Ti3Cu3SnPt (P21/m, #11)
functional: ML-r2SCAN
Θ_D from the first moment of the phonon DOS: 324 K

SiAg4 (I4/mmm)
functional: ML-r2SCAN
bulk modulus (K): 100 GPa

Sc2NiPtIn4 (Amm2)
functional: ML-r2SCAN
average acoustic velocity: 2.41 km s⁻¹

CaPt3 (R-3m, #166)
functional: ML-r2SCAN
cohesive energy: 5.60 eV atom⁻¹

Ra2SrWO6 (C2/m, #12)
functional: ML-r2SCAN shifted to the HSE06 gap
RI (long-wavelength limit): 2.04

Cd9Te7S5 (P63/mmc, #194)
functional: ML-r2SCAN+rVV10 shifted to the HSE06 gap
Δn at 589 nm: 0.36

CaLiSb (Pnma, #62), T = 300 K
functional: ML-r2SCAN
phononic thermal diffusivity: 2.39 mm²/s

Bi4ErTe7 (P-3m1, #164)
functional: ML-r2SCAN+rVV10
density of states at the Fermi level: 0.408 per eV per atom

In2Cu26SnPd3 (P4/mmm)
functional: ML-r2SCAN
ρλ along the worst axis: 12.3 ×10⁻¹⁶ Ω m²

Na3BiMg2O6 (C2/m), at 300 K
functional: ML-r2SCAN
upper cut-off frequency enclosing 90% of the integrated spectral thermal conductivity κ(ω): 225 cm-1

AgGaP2O7 (P-1, #2)
functional: ML-r2SCAN+U
estimated smallest valence-to-conduction band separation at the same k-point: 3.53 eV

MnInNiTeIr (P63/mmc, #194)
functional: ML-r2SCAN
R at λ = 633 nm: 49.1 %

Ca3Ga2O6 (101) (I4/mmm, #139)
functional: ML-r2SCAN
estimated surface gap: 2.28 eV

Ba2CaSe6O18F6 (P4/m)
functional: ML-HSE06
Δn: 0.022

Sr2VCo3PO11 (R3m, #160)
functional: ML-r2SCAN+U
vibrational part of the static dielectric constant: 9.4

ScPtZn3 (P2/m, #10)
functional: ML-r2SCAN
spectral width of the hyperbolic regime: 0.000 eV